Surrogate-model predictions

- c-Si, Fe_i defect adjacent to Te occupying one Si site: estimated HSE06 neutral-state association energy 0.43 eV